## monoclinic FeO2 (iron oxide) (space group C2/c), V_O migration, ion charge: -2, path: the easiest
ML-r²SCAN on a learned potential's paths results
Em: 0.90 eV

## tetragonal CaLaAlO4 (calcium lanthanum aluminum oxide) (space group I4mm), V_O migration, ion charge: -2, path: the easiest
ML-r²SCAN on a learned potential's paths results
Em: 0.58 eV

## monoclinic HgSn3ZnK6Te11 (space group Cc), interstitial Te (Te_i) diffusion, path: the easiest
ML-r²SCAN+rVV10 on a learned potential's paths results
Em: 0.47 eV

## perovskite LuNdO3, V_O migration, ion charge: -2, path: the easiest
ML-HSE06 on a learned potential's paths results
Em: 0.45 eV

## tetragonal Mg12Te3Se4S5 (space group I-42d), interstitial Te (Te_i) diffusion, ion charge: 2, path: the easiest
ML-r²SCAN on a learned potential's paths results
Em: 0.37 eV

## orthorhombic Pd3GeSe (space group Pmc21), V_Se migration, path: the easiest
ML-r²SCAN on a learned potential's paths results
Em: 1.31 eV

## monoclinic WAu6O8 (tungsten gold oxide) (space group Cm), V_O migration, ion charge: -2, path: the easiest
ML-HSE06 on a learned potential's paths results
Em: 1.12 eV

## Cs2AgAlSb2 (space group Ibam), Sb migration by the vacancy mechanism, charge: -3, path: the easiest
ML-r²SCAN+rVV10 on a learned potential's paths results
Em: 1.04 eV